# Surrogate-model predictions for possibly hypothetical materials

| compound | symmetry | theory | result |
|---|---|---|---|
| In6CoSr | P4/mmm, #123 | ML-DFT (r2SCAN) | mean linear CTE at 300 K 17 ppm/K |
| Sn2Ag2Ca | I4/mmm, #139 | ML-DFT (r2SCAN) | mean linear CTE at 300 K 19 ppm/K |
| RbUO2(NO3)3 | R-3c | ML-DFT (r2SCAN) | mean linear CTE at 300 K 28 ppm/K |
| Ni5B3 | I4/mcm, #140 | ML-DFT (r2SCAN) | mean linear CTE at 300 K 10 ppm/K |
| V4Zr5B8 | Immm, #71 | ML-r2SCAN, quasi-harmonic to first order | mean linear thermal expansion coefficient at 300 K from r2SCAN 6 ppm/K |
| Nb2Mg2SiB2O12 | Pnnm, #58 | ML-r2SCAN+U | mean linear CTE at 300 K 5 ppm/K |
| ScBO3 | R-3c, #167 | ML-DFT (r2SCAN) | mean linear CTE at 300 K 5 ppm/K |
| Cu2Y3 | Cmmm, #65 | ML-DFT (r2SCAN) | mean linear CTE at 300 K 12 ppm/K |